Estimates, from a fitted model

# ML-estimated highest phonon frequency [cm⁻¹]
Cu$_{2.3}$Zn$_{0.7}$TeO$_6$ 755
La$_{0.06}$Nd$_{0.94}$Te 157
cubic Ga$_2$Se$_{0.64}$Te$_{2.36}$ (F-43m) 255
C$_2$KMn 1514
orthorhombic LaPb (Cmcm) 117
PSi$_7$ 537
GeS10Tl6V2 496
Na$_9$O$_{29}$P$_8$Sc$_3$ 1165